Values estimated by a neural network for materials that may not exist (not first-principles results).

Task: estimate the ML-r²SCAN+rVV10 result for B11H16Ag4I4N4 (space group P2/c).
Answer: estimated E_g 1.7 eV

Q: What does ML-r²SCAN+rVV10 with HSE06 band edges give for Ta(110) on a Si3N4(10−10) (α-silicon nitride type) substrate?
A: The n-type SBH is 3.4 eV.

Task: estimate the ML-r²SCAN+rVV10 with HSE06 band edges result for Be(0001) on BaF2(110) (fluorite structure).
Answer: n-type SBH 4.1 eV

Task: estimate the ML-r2SCAN result for melt-quenched amorphous Si0.75Al0.23Li0.02O1.855 (remark: a learned potential made the glass).
Answer: static dielectric constant ε_0 4.5

Q: What does ML-r2SCAN give for Ba4Sr4BiAu2 (space group Pmn21)?
A: The estimated E_g is 0.0 eV.

Task: estimate the ML model of a dielectric-dependent hybrid + spin-orbit coupling result for the LaSc0.75Al0.25O3–BaTi0.75Hf0.25O3 heterointerface (substrate: Ba0.5Sr0.5TiO3(001)) (remark: this method failed a lab check).
Answer: VBO (LaAl0.25Sc0.75O3 − BaHf0.25Ti0.75O3) 0.0 eV

Q: What does ML-r2SCAN give for Y4AsGa3 (space group Immm)?
A: The modulus of rigidity (G) is 47 GPa.

Q: What does ML-r2SCAN give for CaYSi4N7 (space group P63mc)?
A: The modulus of rigidity (G) is 115 GPa.